Machine-learning estimates (not first-principles results)

When orthorhombic Al2ZnPd3 in Pmma is calculated with ML-DFT-r2SCAN, the shear modulus is 48 GPa. We ran ML-r2SCAN+rVV10 with HSE06 band edges on monolayer MoSi2N4 on ZrC(100) (remark: this method failed a lab check) and found that its n-type Schottky barrier height is 0.2 eV. We ran ML-r2SCANh on tetragonal AlInHgSe4 in I-4 and found that its electronic dielectric constant is 6.6. When Tb3AlC in Pm-3m is calculated with ML-DFT-r2SCAN, the shear modulus is 67 GPa.